Estimated by a model fitted to DFT

At the ML-estimated r2SCAN+rVV10 level, cubic Laves phase ScNi₂(100) on tetragonal Nb₄O₅(100) shows a work of separation of 4.2 J m-2.